Estimates, from a fitted model

Columns: ML-estimated band gap [eV]; ML-estimated formation enthalpy [eV/atom]; ML-estimated hardness [GPa]; ML-estimated melting temperature [K]
MgFe2Cl6O25: 3.12 -0.49 2.50 524
ScInCO: 1.38 -1.45 7.7 1765
Sc0.4Ga1.6O3 (C2/m, monoclinic): 4.95 -2.60 11.0 2146
Pb0.91Sn0.09Se: 0.12 -0.49 0.52 1280
P63/mmc Sr2BeSb2: 0.99 -0.84 2.86 1443
YGeO3: 4.89 -2.94 9.0 1983
K0.01Na0.99PbSe3: 1.27 -0.56 0.69 763
Cs2La2Se8Br5: 1.96 -1.34 1.16 850